Estimates for ideal, clean interfaces

When Pb (111) [Fm-3m] on top of Mg4Ta2O9 (0001) [P-3c1] is calculated with surrogate r2SCAN+rVV10 (remark: this method failed a lab check: work of separation), the work per unit area to separate the interface into two free surfaces is 0.52 J/m2.

We ran surrogate r2SCAN+rVV10 on TiW (100) [Fd-3m] [bcc (100)] on top of CuS (0001) [P6_3/mmc] and found that its work per unit area to separate the interface into two free surfaces is 5.1 J/m2.

We ran surrogate r2SCAN+rVV10 on Cu3Au (100) [Pm-3m] on top of Cs2SnCl6 (100) [Fm-3m] (remark: this method failed a lab check: work of separation) and found that its work per unit area to separate the interface into two free surfaces is 0.29 J/m2.

When Im-3m Mo(111) on P63mc ZnS(0001)A is calculated with surrogate r2SCAN+rVV10 (remark: this method failed a lab check: work of separation), the work per unit area to separate the interface into two free surfaces is 2.24 J/m2.

We ran surrogate r2SCAN+rVV10 on TiN (100) [Fm-3m] on top of NdSF (001) [P4/nmm] (remark: this method failed a lab check: work of separation) and found that its work per unit area to separate the interface into two free surfaces is 0.83 J/m2.

When TbAs (100) [Fm-3m] on top of Rh (100) [Fm-3m] is calculated with surrogate r2SCAN+rVV10, the work per unit area to separate the interface into two free surfaces is 3.16 J/m2.

When F-43m GaP(110) on R-3c LaAlO3(01-12) is calculated with surrogate r2SCAN+rVV10, the work per unit area to separate the interface into two free surfaces is 0.83 J/m2.

When Fm-3m Pd(100) on I-42d AgGaSe2(110) is calculated with surrogate r2SCAN+rVV10 (remark: this method failed a lab check: work of separation), the work per unit area to separate the interface into two free surfaces is 2.2 J/m2.

When RuB2 (001) [Pmmn] on top of ZnSnF6 (11-20) [R-3] is calculated with surrogate r2SCAN+rVV10 (remark: this method failed a lab check: work of separation), the work per unit area to separate the interface into two free surfaces is 1.44 J/m2.

When P-4m2 Ga2AsP(100) [zincblende (110)] on Cmme Pb2OClF(010) is calculated with surrogate r2SCAN+rVV10, the work per unit area to separate the interface into two free surfaces is 0.56 J/m2.

When NiAl (110) deposited on SrMoO3 (110) (cubic perovskite type) is calculated with surrogate r2SCAN+rVV10 (remark: this method has passed no lab check, and failed one on pairs that react), the reversible work per unit area to separate the interface into two free surfaces is 1.49 J/m2.

When AlB2 (10-11) [P6/mmm] on top of Na2Se (111) [Fm-3m] is calculated with surrogate r2SCAN+rVV10 (remark: this method failed a lab check: work of separation), the work per unit area to separate the interface into two free surfaces is 0.71 J/m2.

When Zr3Ge (100) [P4_2/n] on top of LaRu2 (100) [Fd-3m] is calculated with surrogate r2SCAN+rVV10, the work per unit area to separate the interface into two free surfaces is 3.76 J/m2.

When Ra (110) [Im-3m] on top of FeNi3 (100) [Pm-3m] is calculated with surrogate r2SCAN+rVV10, the work per unit area to separate the interface into two free surfaces is 1.96 J/m2.

When F-43m GaAs(111)B on P-3m1 Nd2O2S(0001) is calculated with surrogate r2SCAN+rVV10, the work per unit area to separate the interface into two free surfaces is 1.01 J/m2.

We ran surrogate r2SCAN+rVV10 on P4/mmm CoPt(001) on Fd-3m HfW2(100) and found that its work per unit area to separate the interface into two free surfaces is 5.56 J/m2.

When Ta2Si (211) [I4/mcm] on top of RuB2 (001) [Pmmn] is calculated with surrogate r2SCAN+rVV10, the work per unit area to separate the interface into two free surfaces is 4.55 J/m2.

We ran surrogate r2SCAN+rVV10 on Mo (100) [Im-3m] on top of AlP (110) [F-43m] (remark: this method failed a lab check: work of separation) and found that its work per unit area to separate the interface into two free surfaces is 3.39 J/m2.

When Cu2ZnSnSe4 (100) [I-4] on top of SrTiO3 (110) [Pm-3m] is calculated with surrogate r2SCAN+rVV10, the work per unit area to separate the interface into two free surfaces is 0.44 J/m2.

When Gd2BiO2 (101) [I4/mmm] on top of AgCl (110) [Fm-3m] is calculated with surrogate r2SCAN+rVV10 (remark: this method failed a lab check: work of separation), the work per unit area to separate the interface into two free surfaces is 1.51 J/m2.

We ran surrogate r2SCAN+rVV10 on Fe2B (211) [I4/mcm] on top of YSi2 (103) [I4_1/amd] and found that its work per unit area to separate the interface into two free surfaces is 2.9 J/m2.

We ran surrogate r2SCAN+rVV10 on P21/m ZrTe3(001) on Cmcm BaCu4S3(011) (remark: this method failed a lab check: work of separation) and found that its work per unit area to separate the interface into two free surfaces is 0.52 J/m2.

When Mo2N (001) [I4_1/amd] on top of FeAs2 (101) [Pnnm] is calculated with surrogate r2SCAN+rVV10 (remark: this method failed a lab check: work of separation), the work per unit area to separate the interface into two free surfaces is 2.68 J/m2.

When Ba3SnO (100) [Pm-3m] on top of PdHg (111) [P4/mmm] is calculated with surrogate r2SCAN+rVV10, the work per unit area to separate the interface into two free surfaces is 2.12 J/m2.

When Mg2Si (110) [Fm-3m] on top of SrTiO3 (110) [Pm-3m] is calculated with surrogate r2SCAN+rVV10, the work per unit area to separate the interface into two free surfaces is 1.51 J/m2.

When ZrB2 (10-11) [P6/mmm] on top of Li2AgSb (100) [F-43m] is calculated with surrogate r2SCAN+rVV10 (remark: this method failed a lab check: work of separation), the work per unit area to separate the interface into two free surfaces is 2.17 J/m2.

When SrBi2O4 (100) [C2/m] on top of K2Pt (110) [Fm-3m] is calculated with surrogate r2SCAN+rVV10, the work per unit area to separate the interface into two free surfaces is 0.44 J/m2.

We ran surrogate r2SCAN+rVV10 on C2/m NbAs2(001) on P63/mmc WB2(0001) and found that its work per unit area to separate the interface into two free surfaces is 4.22 J/m2.

We ran surrogate r2SCAN+rVV10 on YbHg (100) [Pm-3m] on top of YCuO2 (10-10) [P6_3/mmc] (remark: this method failed a lab check: work of separation) and found that its work per unit area to separate the interface into two free surfaces is 1.67 J/m2.

We ran surrogate r2SCAN+rVV10 on KTbS2 (0001) [R-3m] on top of Cs2PbCl6 (111) [Fm-3m] and found that its work per unit area to separate the interface into two free surfaces is 0.33 J/m2.

When MgB2 (10-10) [P6/mmm] on top of TiSe2 (0001) [P-3m1] is calculated with surrogate r2SCAN+rVV10, the work per unit area to separate the interface into two free surfaces is 1.45 J/m2.

We ran surrogate r2SCAN+rVV10 on I41/amd Mo2N(101) on P63/mmc BN(0001) (remark: this method failed a lab check: work of separation) and found that its work per unit area to separate the interface into two free surfaces is 0.81 J/m2.